Properties predicted by machine learning for real and hypothetical materials (not simulated directly):

Q: What does ML-r2SCANh give for ZnPuO4 in Pnc2 (remark: without LO-TO splitting)?
A: The maximum zone-center phonon frequency (no LO-TO splitting) is 749 cm-1.

Q: What does ML-r2SCAN+rVV10 with HSE06 band edges give for Fm-3m KH(110) on P213 RuSi(110)?
A: The hole barrier from KH into RuSi is -2.72 eV.